Crystal  Theory  Remark  n-type Schottky barrier height [eV]
ScGa₃ on GaN(0001)  ML-r2SCAN with HSE06 band edges  this method failed a lab check  0.87